Surrogate-model predictions

Formula  Symmetry  Case  Functional  Remark  Result
diamond cubic Si  -  Cl_Si-Se_Si pair  estimated HSE06  -  binding energy associated with Cl_Si(+1) + Se_Si(+1) → Cl_Si–Se_Si(+2) 2.07 eV
bixbyite Y2O3  -  Na_int in the +1 charge state  surrogate r2SCAN  -  rate-limiting migration barrier 1.35 eV
wurtzite AlN  -  W at an Al site paired with a N atom at an interstitial site  ML-HSE06  -  fixed-charge binding energy for W_Al(+1) + N_i(0) → W_Al–N_i(+1) 2.49 eV
Ga2O3  C2/m  migration of interstitial Mo, β-phase, charge +1  ML-predicted r2SCAN  -  kinetic barrier to long-range diffusion 0.72 eV
HfZrO4  Pc  Be_Zr-H_i pair, an ordered alloy  ML-estimated HSE06  shallow levels aren't counted  E(-1/-3) − E_VBM 4.6 eV
Cu2O  Pn-3m  Be on Cu's site next to C on O's site  ML-predicted HSE06  -  reaction energy gain for Be_Cu(0) + C_O(-1) → Be_Cu–C_O(-1) 1.47 eV
3C-SiC  -  Cr atom at an interstitial site paired with a K atom at an interstitial site  estimated HSE06  -  binding energy of the pair in charge state +3 -0.57 eV
sapphire (Al2O3)  -  K_i interstitial beside a Cr interstitial  ML-HSE06  -  binding energy (positive if they attract) (Cr_i(0) + K_i(+1) → Cr_i–K_i(+1)) 0.45 eV